props['CsC3']['ML-estimated electronic dielectric constant'] = '3.19'